Estimated by a model fitted to DFT

V3S(110) (I-42m) on Zr9S2(001) (I4_1/amd) by surrogate r2SCAN+rVV10 → work of separation (WoS) 3.08 J/m²
LaTe(100) (Fm-3m) on TiTc(100) (Pm-3m) by surrogate r2SCAN+rVV10 → work of separation (WoS) 2.41 J/m²
IrSi(101) (Pnma) on LaTe(100) (Fm-3m) by surrogate r2SCAN+rVV10 → work of separation (WoS) 1.95 J/m²
V8N(100) (P4_2/mnm) on DyNiSb(100) (F-43m) by surrogate r2SCAN+rVV10 (remark: this method failed a lab check: work of separation) → work of separation (WoS) 3.31 J/m²
RbBr(110) (Fm-3m) on Hf2N2S(01-11) (P-3m1) by surrogate r2SCAN+rVV10 → work of separation (WoS) 0.33 J/m²
Pd(100) (Fm-3m) on Ni3Sn4(20-1) (C2/m) by surrogate r2SCAN+rVV10 → work of separation (WoS) 3.28 J/m²
Hf3AlN(010) (Cmcm) on HfH2(101) (I4/mmm) by surrogate r2SCAN+rVV10 → work of separation (WoS) 3.11 J/m²
Pm-3m TmIn3(111) on P63/mmc Zr2N2S(0001) by surrogate r2SCAN+rVV10 (remark: this method failed a lab check: work of separation) → work of separation (WoS) 1.45 J/m²